# Learned estimates of DFT results for real and hypothetical materials (not first-principles results)

When the Mg2Ga2Se5 bilayer is calculated with ML-r2SCAN+rVV10 (remark: this method failed a lab check), the separation energy per unit area is 0.25 J/m2.